ML-HSE gives the N_O defect in yttrium oxide (Y2O3) (Pnma) (remark: further charges may be stable) an acceptor level (0/−) above E_v of 2.1 eV.

ML-HSE predicts that the N_Te defect in GaSiAsTe (P3m1) (remark: further charges may be stable) has an acceptor level (0/−) above E_v of 0.0 eV.

ML-HSE gives N on O's site in Mg5(BO3)3F (Pnma) (remark: further charges may be stable) an acceptor level (0/−) above E_v of 2.9 eV.

ML-r2SCAN+rVV10 with HSE06 band edges predicts that the N_S defect in Bi4V2Li2SeS9 (C2) (remark: further charges may be stable) has an acceptor level (0/−) above E_v of 0.3 eV.

ML-r2SCAN with HSE06 band edges gives the Li_Zn defect in zinc thiogallate (ZnGa2S4) (I-4) (remark: further charges may be stable) an acceptor level (0/−) above E_v of 0.6 eV.

ML-HSE gives the Pb_Bi defect in Bi2Si3O9 (P6_3/m) (remark: further charges may be stable) an acceptor level (0/−) above E_v of 1.0 eV.

ML-r2SCAN with HSE06 band edges predicts that S on Ge's site in Ca2GeS4 (Pnma) (remark: further charges may be stable) has an acceptor level (0/−) above E_v of 2.2 eV.

ML-r2SCAN with HSE06 band edges predicts that Si on V's site in KVO3 (Cm) (remark: further charges may be stable) has an acceptor level (0/−) above E_v of 2.1 eV.